These calculated values have been blurred a little, so none is exact

formula  case  method  association energy (Bi_{Ge}^+1 + Sn_{Ge}^0 ⇌ (Bi_{Ge}-Sn_{Ge})^+1, energy released on pairing) [eV]
diamond-cubic germanium  Bi on a lattice site paired with Sn on a lattice site  approximate DFT-HSE06  0.01